Machine-learning estimates:

K10Mo5As6P4S18O27 [P21/c], (110) surface, from the bulk band edges
functional: ML-r²SCAN
ionization potential (IP): 5.40 eV

amorphous Zn₃₄.₅Ga₁₀.₇Sn₁.₄O₅₃.₄
functional: ML-r2SCAN+rVV10
remark: a learned potential made the glass
formation energy E_f: -1.67 eV atom⁻¹

GaSb/In₀.₃₇₅Al₀.₆₂₅As, strained to In₀.₂₅Al₀.₇₅As (001)
functional: ML-HSE06 + spin-orbit coupling
remark: this method failed a lab check
conduction-band edge of In₀.₃₇₅Al₀.₆₂₅As above that of GaSb: -0.07 eV

ZnGa₅Cu₃Se₆O₄ [P2₁]
functional: ML-r2SCANh
high-frequency dielectric constant ε∞: 5.84

amorphous SiO₂/HfO₂ with a mixed-oxide dipole layer (75% Ti, 25% Al)
functional: ML-r²SCAN
remark: a learned potential made the glass; this method failed a lab check; the HfO2 is largely crystalline
Vth change: 0.006 V

hexagonal TaSi₂(101̄0) deposited on rhombohedral LiRhO₂(101̄4)
functional: ML-r2SCAN+rVV10
remark: this method failed a lab check
ideal work of separation: 3.27 J m-2

Ag₂HgGeTe₂S₂ [C2], substitutional F impurity at the S site, under the most favorable growth conditions for the defect
functional: ML-r2SCAN+rVV10 with HSE06 band edges
remark: further charges may be stable
ΔHf (EF = E_VBM + Eg/2): 0.82 eV

As [R3̄m], dilute Cu impurity
functional: ML-r2SCAN+rVV10
solution energy relative to the elemental solute: 0.91 eV

La₃PtZn₃(010) surface [Imm2]
functional: ML-r²SCAN
surface energy per unit area: 0.85 J m-2

amorphous hafnium-carbon-nitrogen (67 at.% Hf, 24 at.% C and 9 at.% N, ρ = 2.364 g/cm³)
functional: ML-r2SCAN+rVV10
remark: a learned potential made the glass
Young's modulus of elasticity: 161 GPa

LaCeScPN₅ [P1̄]
functional: ML-r²SCAN
electron effective mass: 15.3 m0

amorphous Si₂₆.₂Al₁₀.₃Ba₃.₂O₃₈.₆N₂₁.₇
functional: ML-r2SCAN+rVV10
remark: a learned potential made the glass
mass density: 3.07 g/cm³